Formula; Space group; Theory; Reflectivity at 650 nm [%]
Ga3CrHf2; Fmmm; ML-r²SCAN; 52.1
Pd2FeGa; I4/mmm; ML-r²SCAN; 54.9
Sn3Fe4AgBa2; P-4m2; ML-r²SCAN; 51.0
Rh3Zr2Sc2; R-3m; ML-r²SCAN; 52.5